Approximate values from a learned model for known or invented materials (not calculations).

At the ML-DFT (r2SCAN) level, Zn$_{2}$Pd$_{2}$Hf (C2/c) shows a ħω_p of 3.45 eV. At the ML-DFT (r2SCAN) level, AuPtGaYNa$_{2}$ (Pmmm) shows a ħω_p of 4.47 eV. According to ML-r2SCAN+rVV10, MnCu$_{3}$NaS$_{4}$ (P-43m) has a ħω_p of 1.94 eV. At the ML-DFT (r2SCAN) level, Sr$_{5}$As$_{6}$P$_{4}$Pt$_{10}$ (P3m1) shows a ħω_p of 3.27 eV. According to ML-DFT (r2SCAN), Yb4Pd10Fe21 (C2/m) has a ħω_p of 3.05 eV. According to ML-DFT (r2SCAN), CoFeZr$_{2}$ (P4/mmm) has a ħω_p of 4.62 eV. According to ML-r2SCAN+rVV10, In$_{2}$AsSe$_{3}$S (R-3m) has a ħω_p of 1.73 eV. According to ML-DFT (r2SCAN), ZrCu$_{2}$GeRh$_{6}$ (P2$_{1}$/m) has a ħω_p of 2.94 eV. According to ML-DFT (r2SCAN), AlTi$_{3}$B$_{4}$ (Pmmm) has a ħω_p of 3.26 eV. According to ML-DFT (r2SCAN), WU$_{3}$Sb$_{5}$ (P6$_{3}$/mcm) has a ħω_p of 2.59 eV. According to ML-r2SCAN+rVV10, PtSnZnSc (R-3m) has a ħω_p of 3.99 eV. At the ML-DFT (r2SCAN) level, Hf4Ir2In5 (P2/m) shows a ħω_p of 3.34 eV. According to ML-r2SCAN+rVV10, Ba6PSe2I3 (C2/m) has a ħω_p of 2.98 eV. At the ML-DFT (r2SCAN) level, WPd$_{4}$Ni$_{2}$Co$_{3}$Y$_{12}$ (P4/m) shows a ħω_p of 2.28 eV. According to ML-DFT (r2SCAN), Ag$_{4}$TlP$_{3}$ (P4/mmm) has a ħω_p of 3.93 eV. At the ML-DFT (r2SCAN) level, Cu$_{5}$ZnCaBa$_{3}$Ge$_{4}$ (Imm2) shows a ħω_p of 2.83 eV.